# Surrogate-model predictions for real and hypothetical materials (not first-principles results)

Ga8IrRh7ScZr7 in No. 194 by ML-DFT (r2SCAN) → G 62 GPa
TiAl2/Si (001) interface, with Mo segregated at the interface by ML-DFT (r2SCAN) → specific interfacial energy 0.85 J m-2
crystalline TiN electrode on a-Al2O3 by ML-DFT (r2SCAN) (remark: a learned potential made the glass) → work of separation with slabs frozen at the interface geometry 1.28 J m-2
P2Rb2Sn(010) surface in No. 72 by ML-r2SCAN+rVV10 → E_vac − E_VBM 2.93 eV
CoF4Na in No. 74 by ML-DFT (r2SCAN) → B0 54 GPa
BaB2O4 in Imma by ML-DFT (r2SCAN) → G 33.4 GPa
amorphous 78ZrO2·19TeO2·3GeO2 by ML-r2SCAN with HSE06's shift (remark: a learned potential made the glass; this method failed a lab check) → estimated Tauc band gap 4.30 eV
DyNb4S8(10-10) surface in No. 194 by ML-RPBE → oxygen adsorption energy calculated with the RPBE functional -1.40 eV
Li3Al2GaO6 in C2/c by ML-DFT (r2SCAN) → G 110 GPa
Mg2Te7V2 in No. 14, native vanadium interstitial by ML-hybrid DFT (HSE06) (remark: further charges may be stable) → acceptor ionization energy (-/0) 0.79 eV
AcYCrGa4Pd4 in Cm, (22-1) surface by ML-DFT (r2SCAN) → workfunction 3.85 eV
crystalline Mo3Ta electrode on a-HfO2 by ML-DFT (r2SCAN) (remark: a learned potential made the glass; this method failed a lab check) → effective work function 3.91 eV